formula & symmetry & case & functional & remark & result \\
\hline
bilayer of Al$_2$Se$_3$ & - & - & ML-r²SCAN+rVV10 & this method failed a lab check & separation work 0.248 J m⁻² \\
CuAlCl4 & P-42c & interstitial H & ML-hybrid DFT (HSE06) & further charges may be stable & E(0/+1) - E$_{VBM}$ 1.27 eV \\
Re$_2$P contact to 3C-SiC(110) & - & - & ML-r²SCAN with HSE06 band edges & this method failed a lab check & Φ$_{Bn}$ 0.52 eV \\
BiSb3Te6 & Cm & P on Te's site & ML-r²SCAN+rVV10 with HSE06 band edges & further charges may be stable & acceptor ionization energy (-1/0) 0.00 eV \\
amorphous SiYO$_x$N$_y$ (Si:Y = 78:22, O:N = 62:38) & - & - & ML-r²SCAN with HSE06's shift & a learned potential made the glass; this method failed a lab check & estimated Tauc bandgap E$_g$ 4.93 eV \\
Ca$_3$Ga$_3$Ni$_2$(130) surface & Cmcm & - & ML-DFT (r2SCAN) & - & work function φ 3.15 eV \\
Al$_7$GeRh$_4$Sr$_8$ & P$\bar{4}$m2 & - & ML-DFT (r2SCAN) & - & estimated bandgap energy 0.00 eV \\
amorphous Si$_{0.46}$Sc$_{0.46}$Mg$_{0.08}$O$_{1.69}$ & - & - & ML-r²SCAN+rVV10 & a learned potential made the glass & Young modulus 96 GPa \\
Ca$_2$Ga$_4$MoPt$_3$ & P$\bar{4}$m2 & - & ML-DFT (r2SCAN) & - & plasma frequency ω$_p$ 3.46 eV \\
CuGaHfSe$_3$(130) surface & Cmcm & from the bulk band edges & ML-hybrid DFT (HSE06) & - & ionization energy 5.06 eV \\
PdCu contact to H-terminated diamond(110) & - & - & ML-r²SCAN with HSE06 band edges & this method failed a lab check & Φ$_{Bn}$ 4.88 eV \\
GaP$_3$Y$_2$ & Pm$\bar{3}$m & - & ML-r²SCAN, quasi-harmonic to first order & - & mean linear thermal expansion coefficient at 300 K from r2SCAN 14.4 ppm/°C \\
ScPd2Ga on CdTe(110) & - & - & ML-DFT (r2SCAN) & - & interface energy per unit area 0.24 J m⁻² \\
monolayer α-In2Se3 (tetrahedral In down) on W(100) & - & - & ML-r²SCAN+rVV10 with HSE06 band edges & this method failed a lab check & Φ$_{Bn}$ 0.40 eV \\
Ag5Zr2F13 & P1 & - & ML-r²SCAN+rVV10 & - & elastic shear modulus 13.9 GPa \\
amorphous HfScO$_x$N$_y$ (Hf:Sc = 52:48, O:N = 56:44) & - & - & ML-r²SCAN with HSE06's shift & a learned potential made the glass; this method failed a lab check & estimated Tauc bandgap E$_g$ 3.34 eV \\